# Machine-learning estimates

According to ML-r²SCAN, YLa₂Cu₂Ag [#44] has an imaginary dielectric function ε2 (interband only) at 3 eV of 8.2.